ML-PBEsol+U predicts that NaBa₇Fe₂Ti₃Nb₃O₂₄ (R3m, no. 160) has a total (electronic + ionic) dielectric constant of 112.
ML-r2SCAN gives CsTa(PO₄)₂ (C2/m, no. 12) a total (electronic + ionic) dielectric constant of 9.0.
ML-r2SCAN+D4 gives B₂S₃ (boron trisulfide) (P-1, no. 2) a total (electronic + ionic) dielectric constant of 4.91.
ML-r2SCAN+rVV10 and HSE06 gives GdSeI (Pmmn, no. 59) a total (electronic + ionic) dielectric constant of 9.8.
ML-r2SCANh predicts that TlAgPbP₂S₅ (P-1, no. 2) has a total (electronic + ionic) dielectric constant of 21.4.
ML-r2SCAN gives BaSr₃V₈O₂₄ (C2, no. 5) a total (electronic + ionic) dielectric constant of 9.6.
ML-LDA gives Hf₃SiGeSO₁₃ (P-1, no. 2) a total (electronic + ionic) dielectric constant of 12.2.
ML-r2SCAN+U and HSE06 predicts that Fe6SiRu2Se9O43 (R-3) has a total (electronic + ionic) dielectric constant of 9.5.